Approximate values: calculated results with some random noise added.

For the donor level (1+/0) above E_v of Zn on In's site next to interstitial H in bixbyite In2O3 (Ia-3), approximate HSE06 yields about 0.4 eV.
Going by approximate r2SCAN+rVV10, the work of separation for Cmcm Hf3AlN(001) on Pnma Ni2Si(001) should be 4.00 J/m2.
For the (Cl_O–Ge_Zr) defect complex in monoclinic ZrO₂ (remark: Cl_O–Ge_Zr(+5) may not be converged; the host may rearrange around Cl_O–Ge_Zr(+5); the host may rearrange around Cl_O(+3)), the complex binding energy (energy cost of separating the pair) for Cl_O³⁺ + Ge_Zr¹⁺ + h⁺ -> (Cl_O–Ge_Zr)⁵⁺ at the approximate HSE06 level of theory is 0.85 eV.
Our approximate LDA (VASP, mesh ang: 32) estimate of the segregation energy per defect for the P-doped Co Σ11(113) grain boundary (substitution at the loose site) is about 0.31 eV.
Note that the approximate HSE06 solute segregation energy ΔE_seg referenced to a bulk-like site in Si for Li_i at the Si₀.₅Ge₀.₅/Si(110) heterointerface (at a coverage of 1.19 × 10¹⁴ atoms cm⁻²) (remark: the alloy is an ordered stand-in) is about -0.1 eV.
The approximate r2SCAN (Ansatz, on VASP's structure) functional places the ΔE_seg (bulk reference) for B_Si at the a-Ti₀.₅₀(Si,Ge)0.50/Si₀.₅Ge₀.₅ contact (sample 13, plane 3, site 1, neighbours: 1 Ge, 3 Si) at about -0.15 eV.
Result for Ta₄AlC₃ (0001) on top of ThNi₂ (10-11), approximate r2SCAN+rVV10 level, work of separation: 4.14 J/m2.
Based on approximate r2SCAN, the metastable acceptor level (0/1−) above E_v for the (Al_Si–V_O) defect complex in alpha-quartz SiO₂ (#154) is estimated at 2.8 eV.
Next is the crystalline Mo₃Ta–a-ZrO₂ interface (remark: a learned potential made the glass), where approximate r2SCAN puts the unrelaxed W_ad at about 3.18 J/m2.
Q: What is the approximate HSE06 barrier height for electrons going from Si₀.₂₅Ge₀.₇₅ to Ge for the interface of Ge on Si0.25Ge0.75(001) (remark: the alloy is an ordered stand-in)? A: -0.09 eV.
In approximate r2SCAN, the upper bound for the barrier height of long-range 3-D migration associated with Ru migration by the interstitial mechanism in Y3Al5O12 (Ia-3d, garnet, charge +1, unpaired electrons: 1) is 1.2 eV.
